Predictions of a model fitted to DFT (not first-principles results)

Be<sub>4</sub>HgI<sub>10</sub> (P1) was studied in ML-HSE06, where its estimated bandgap equals 3.39 eV.

C<sub>5</sub>H<sub>10</sub>ClN<sub>3</sub> (P2<sub>1</sub>/c) was studied in ML-HSE06, where its estimated bandgap equals 5.51 eV.

Within ML-HSE06, SnMnCdS<sub>4</sub> (Imma) is found to have an estimated bandgap of 0.48 eV.

BeSi2N4 (I-4) was studied in ML-HSE06, where its estimated bandgap equals 3.83 eV.